Zr3SnGe4O12 (Pmmn) / ML-r2SCANh / ion-clamped dielectric constant: 4.6
Al0.59Ga0.28Ti0.13O0.832N0.489 glass / ML-r2SCAN meta-GGA (remark: a learned potential made the glass) / ΔE_f: -2.2 eV atom⁻¹
cubic CrN(100)/tetragonal CuInSe2(110) interface / ML-r2SCAN+rVV10 (remark: this method failed a lab check) / work of separation: 0.8 J/m²
Ba4OF3 (#166) / ML-r2SCAN meta-GGA / ΔH_f: -2.9 eV atom⁻¹
GaSi8Sb(010) slab (#31) / ML-r2SCAN+rVV10 / ionisation energy: 4.5 eV
Bi4La5Te (#71) / ML-r2SCAN meta-GGA / modulus of rigidity (G): 30 GPa
(SiO2)0.649(La2O3)0.27(Al2O3)0.081 glass / ML-r2SCAN meta-GGA (remark: a learned potential made the glass) / estimated E_g (with band tails): 4.5 eV
Ge5Se89S6 glass / ML-r2SCAN meta-GGA (remark: a learned potential made the glass) / ε(0): 8
amorphous Sn68Ge22P10 oxide / ML-r2SCAN+rVV10 (remark: a learned potential made the glass) / density ρ: 5.6 g/cc
BiPtCa(0001) slab (#187) / ML-r2SCAN+rVV10 / work function φ: 2.4 eV
GdGa7N8 (#8), migration of the gallium vacancy, ion charge: 3, path: the easiest / ML-HSE06 on a learned potential's paths / migration barrier: 1.7 eV
Rh2LaPt2 (P4/mbm) / ML-r2SCAN meta-GGA / Drude plasma frequency: 4.0 eV